Crystal & Space group & Functional & Theoretical maximum power conversion efficiency of a 0.5 μm thick solar cell from direct absorption [%] \\
\hline
SnPbZn2F8 & P4/nmm & ML-r²SCAN shifted to the HSE06 gap+SOC & 0.0 \\
trimethylamine borane & P2$_1$/c & ML-r²SCAN+rVV10 shifted to the HSE06 gap & 0.0 \\